These calculated values have been blurred a little, so none is exact.

We report the approximate r²SCAN+rVV10 with HSE06 band edges valence band step from the substrate to the film for a rhombohedral BaGeF$_6$(11$\bar{2}$0)/tetragonal AlInP$_2$(100) [zincblende (110)] heterostructure as -4.84 eV.
The approximate r²SCAN+rVV10 with HSE06 band edges data give the valence band step from the substrate to the film for a tetragonal Cu$_2$ZnSnSe$_4$(100)/cubic ZnSe(100) heterostructure as about 0.9 eV.
The short answer is that the approximate r²SCAN+rVV10 with HSE06 band edges valence band step from the substrate to the film for a trigonal CaMg$_2$N$_2$(0001)/monoclinic Nb$_2$O$_5$(001) heterostructure is 2.8 eV.
In approximate r²SCAN+rVV10 with HSE06 band edges, the valence band step from the substrate to the film associated with a cubic InP(110)/orthorhombic ScAlO$_3$(100) heterostructure is 3.0 eV.
In approximate r²SCAN+rVV10 with HSE06 band edges, the valence band step from the substrate to the film associated with a cubic SrS(100)/orthorhombic InPO$_4$(112) heterostructure is about 1.9 eV.
The approximate r²SCAN+rVV10 with HSE06 band edges prediction for the valence band step from the substrate to the film of a trigonal SrMg$_2$Bi$_2$(10$\bar{1}$1)/cubic SiGe(110) heterostructure is about -0.40 eV.
Density functional theory with approximate r²SCAN+rVV10 with HSE06 band edges puts the valence band step from the substrate to the film for a hexagonal MoSe$_2$(0001)/cubic SnF$_3$(110) heterostructure at about 2.43 eV.
For Pnma SrCO3(100) on R-3c Cr2O3(0001), approximate r²SCAN+rVV10 with HSE06 band edges gives the valence band step from the substrate to the film as about -0.87 eV.
Here the valence band step from the substrate to the film for a cubic PbS(111)/rhombohedral Ca$_2$AsI(0001) heterostructure is given by approximate r²SCAN+rVV10 with HSE06 band edges as 0.2 eV.
Turning to a tetragonal CuGaSe$_2$(110)/orthorhombic LaGaO$_3$(100) heterostructure, the approximate r²SCAN+rVV10 with HSE06 band edges valence band step from the substrate to the film amounts to 3.0 eV.
Note that the approximate r²SCAN+rVV10 with HSE06 band edges valence band step from the substrate to the film for P4mm PbTiO3(210) on Pa-3 RuSe2(100) is -0.10 eV.
Note on I4/mmm Rb2HgO2(101) on I41/amd YVO4(100): valence band step from the substrate to the film with approximate r²SCAN+rVV10 with HSE06 band edges is 2.63 eV.
The valence band step from the substrate to the film obtained with approximate r²SCAN+rVV10 with HSE06 band edges for a tetragonal LaOCl(001)/monoclinic SrBi$_2$O$_4$(100) heterostructure is -2.59 eV.
